Machine-learning estimates for possibly hypothetical materials (not calculations)

crystal; symmetry; theory; RI
BaTi(VO4)2; C2/m; ML-r²SCAN; 2.02